Output of a DFT surrogate for materials that may not exist

When germanium-antimony-tellurium-selenium glass (11 at.% Ge, 12 at.% Sb, 6 at.% Te and 71 at.% Se) is calculated with ML-r2SCAN+D3 (remark: a learned potential made the glass), the predicted gap without tail states is 1.4 eV.

When HfRu on AlGaN2(0001) is calculated with ML-r2SCAN with HSE06 band edges (remark: this method failed a lab check), the electron barrier is 1.4 eV.

We ran ML-r2SCAN on a solid solution of cadmium in copper at a temperature of 900 K and found that its free energy of segregation to grain boundaries is -0.5 eV.

We ran ML-r2SCAN+rVV10 on amorphous Zr62Y38 oxynitride with 43% N (remark: a learned potential made the glass) and found that its Young's modulus is 129 GPa.